ScCo$_{5}$Sb (scandium cobalt antimonide) in No. 123 by ML-r²SCAN => lowest volume plasmon energy E$_{p}$ 15.4 eV
film of Y$_{5}$Si$_{3}$ on AlP (001) by ML-r2SCAN with HSE06 band edges (remark: this method failed a lab check) => hole injection barrier 1.98 eV